Within ML-HSE06 + SOC, an InAs₀.₉₃₇₅Sb₀.₀₆₂₅/In₀.₈₁₂₅Al₀.₀₆₂₅Ga₀.₁₂₅As₀.₉₃₇₅Sb₀.₀₆₂₅ heterostructure on GaSb(001) (remark: this method failed a lab check) is found to have a valence-band edge of InAs₀.₉₃₇₅Sb₀.₀₆₂₅ above that of In₀.₈₁₂₅Al₀.₀₆₂₅Ga₀.₁₂₅As₀.₉₃₇₅Sb₀.₀₆₂₅ of 0.00 eV. Within ML-DFT (r2SCAN), Zr2HfAu9 (space group P4/mmm) is found to have an E_form of -0.44 eV per atom.